Estimates for ideal, clean interfaces

According to ML-predicted r²SCAN+rVV10, monoclinic MoO2(10-1) on a BiGaO3(010) substrate (remark: this method failed a lab check: work of separation) has a work of separation of 0.6 J/m². According to ML-predicted r²SCAN+rVV10, Lu(10-10) on a CaTi2O4(021) substrate has a work of separation of 3.4 J/m². At the ML-predicted r²SCAN+rVV10 level, Na2S(111) on a BaMg2As2(0001) substrate shows a work of separation of 1 J/m². According to ML-predicted r²SCAN+rVV10, Ir3Si4(100) on a Nb3Sn(100) substrate has a work of separation of 3.7 J/m². At the ML-predicted r²SCAN+rVV10 level, Pb(111) on a Sn(100) substrate shows a work of separation of 1 J/m². At the ML-predicted r²SCAN+rVV10 level, Pd(110) on a Sb2Se3(101) substrate (remark: this method failed a lab check: work of separation) shows a work of separation of 2.4 J/m². According to ML-predicted r²SCAN+rVV10, Re(0001) on a hexagonal Co(10-10) substrate has a work of separation of 4.7 J/m². At the ML-predicted r²SCAN+rVV10 level, Mo(100) on a CoSi2(111) substrate shows a work of separation of 4.6 J/m². According to ML-predicted r²SCAN+rVV10, Cr3Si(111) on a MoSe2(0001) substrate (remark: this method failed a lab check: work of separation) has a work of separation of 1.4 J/m². At the ML-predicted r²SCAN+rVV10 level, LaSe(100) on a RuAl(111) substrate shows a work of separation of 2.8 J/m². According to ML-predicted r²SCAN+rVV10, TiSi2(010) [Cmcm] on a HfO2(001) [Pbca] substrate (remark: this method failed a lab check: work of separation) has a work of separation of 2.2 J/m². According to ML-predicted r²SCAN+rVV10, Pmc21 AlInN2(100) [wurtzite (11-20)] on I-42m Cu2HgGeS4(001) has a work of separation of 1.3 J/m². According to ML-predicted r²SCAN+rVV10, Co2AlSi2(0001) on an AuZn(111) substrate has a work of separation of 2.3 J/m². At the ML-predicted r²SCAN+rVV10 level, Nb3Te4(10-10) on a Nb5Te4(110) substrate shows a work of separation of 0.8 J/m². According to ML-predicted r²SCAN+rVV10, TiN(001) on TiC(110) (rock salt structure) (remark: this method has passed no lab check, and failed one on pairs that react) has a work of separation of 3.1 J/m². According to ML-predicted r²SCAN+rVV10, Pm-3n Mo3Si(100) on P4/mbm RbAlF4(001) (remark: this method failed a lab check: work of separation) has a work of separation of 0.4 J/m². At the ML-predicted r²SCAN+rVV10 level, R-3m PdCoO2(0001) on P63/mcm Y5Ge3(0001) shows a work of separation of 5 J/m². At the ML-predicted r²SCAN+rVV10 level, InS(010) on a CaMg2Sb2(0001) substrate shows a work of separation of 0.9 J/m². At the ML-predicted r²SCAN+rVV10 level, cubic TaN(100) on a ZnAl2Te4(100) substrate (remark: this method failed a lab check: work of separation) shows a work of separation of 0.5 J/m². At the ML-predicted r²SCAN+rVV10 level, LaRh(010) on an Y2BiO2(101) substrate shows a work of separation of 1.2 J/m². According to ML-predicted r²SCAN+rVV10, PtSe2(0001) on a Ca3BiN(110) substrate (remark: this method failed a lab check: work of separation) has a work of separation of 0.8 J/m². At the ML-predicted r²SCAN+rVV10 level, Fm-3m Rh2P(100) on Pnnm CrB4(101) shows a work of separation of 4.6 J/m². According to ML-predicted r²SCAN+rVV10, MgF2(110) on a KBr(110) substrate has a work of separation of 0.7 J/m². According to ML-predicted r²SCAN+rVV10, hexagonal YSi2(11-20) on a MgI2(0001) substrate (remark: this method failed a lab check: work of separation) has a work of separation of 0.3 J/m².